crystal, symmetry, theory, volume [Å³ per atom]
MgScF5, C2/c, ML-r2SCAN meta-GGA, 12.8
Ba2SeS, "Pmmn, no. 59", ML-r2SCAN+rVV10, 34.2
ZrNi2P2, "I4/mmm, no. 139", ML-r2SCAN meta-GGA, 13.1
CaCrSn, "P4/nmm, no. 129", ML-r2SCAN meta-GGA, 24.9
KZrIO6, "Amm2, no. 38", ML-r2SCAN meta-GGA, 15.3
HfAuIr, P-6m2, ML-r2SCAN meta-GGA, 17.4
Ba4OIn, C2/m, ML-r2SCAN+rVV10, 42.0
C22H16N2O2, "P-1, no. 2", ML-r2SCAN+rVV10, 9.19
RaIr2O6, "P-31m, no. 162", ML-r2SCAN meta-GGA, 15.9
Fr3F2I, "I4/mmm, no. 139", ML-r2SCAN meta-GGA, 38.1
K2Ba6Sc3F23, Pna21, ML-r2SCAN meta-GGA, 16.0
KSiNbO5, "C2/c, no. 15", ML-r2SCAN meta-GGA, 13.3